junction between In₀.₂₅Ga₀.₇₅As and In₀.₈₇₅Al₀.₁₂₅As₀.₅Sb₀.₅, coherently strained to (110)-oriented GaAs
functional: ML-HSE06 with spin–orbit coupling
remark: this method failed a lab check
valence band discontinuity ΔE_v (positive if higher in In₀.₂₅Ga₀.₇₅As): -0.82 eV

junction between In₀.₄₃₇₅Al₀.₅₆₂₅As and InAs₀.₃₁₂₅P₀.₆₈₇₅, coherently strained to (001)-oriented InP
functional: ML-HSE06 with spin–orbit coupling
remark: this method failed a lab check
valence band discontinuity ΔE_v (positive if higher in In₀.₄₃₇₅Al₀.₅₆₂₅As): -0.05 eV

ZnTe/In0.5Al0.5As0.0625P0.9375 on GaSb(001)
functional: ML-HSE06 with spin–orbit coupling
remark: this method failed a lab check
valence band discontinuity ΔE_v (positive if higher in ZnTe): 0.24 eV

junction between Hg₀.₅₆₂₅Zn₀.₃₁₂₅Mg₀.₁₂₅Se and ZnS₀.₅₆₂₅Te₀.₄₃₇₅, coherently strained to (001)-oriented GaAs
functional: ML-HSE06 with spin–orbit coupling
remark: this method failed a lab check
valence band discontinuity ΔE_v (positive if higher in Hg₀.₅₆₂₅Zn₀.₃₁₂₅Mg₀.₁₂₅Se): -0.08 eV